Estimates, from a fitted model

Columns: ML-estimated thermal conductivity [W/(m K)]; ML-estimated compression modulus [GPa]
Er2Yb2Lu2Ge6O21: 3.6, 150
Mg0.4Co2.6O4: 10, 220
CeNi4Sb12: 7.2, 90
Pb2PdTe0.91W0.09O6: 1.9, 100
SrBaSbO3F: 1.2, 47
hexagonal Ti2SiC (P63/mmc, no. 194): 38, 180
BaMgZnF6: 1.8, 62
Nd4Sb3Se: 18, 62
BaH4SO6: 1.1, 34
Cu3NbS3.82Se0.18: 3.5, 44
tetragonal Sr3Hf2O7 (P42/mnm, no. 136): 2.8, 150
Gd3Cr5O12: 5.0, 190
YbMg2As8Ni13: 7.3, 140
Ba2Al4Cr2Te11: 0.62, 28
La2Ce3Ga2As3Pt5: 3.3, 100
Nd2Si2S7: 1.0, 49
KSm(WO4)2: 2.6, 100
cubic Zr1.12Ir0.686Pd0.294Sb0.9 (F-43m, no. 216): 5.6, 140
Eu4Sb2Te3: 1.0, 35
CdN: 7.8, 100
IrGe2: 18, 170
I4/m Rh12As5: 9, 200
SmPd2As2: 19, 100
NaGaS2: 3.5, 36
La6Cu3Sn2O16: 2.3, 130
Sr0.55Ca0.45Co1.92As2: 12, 63
TlCuTe: 0.73, 32
Hf2.85Y0.15Ni3Sb4: 2.7, 120
Cl11S3Ti: 1.1, 9
Zr0.77Hf0.23FeSb: 5.5, 130
Ho3Al5O12: 9, 190
tetragonal Ge3P4Ni (I-42m, no. 121): 8, 90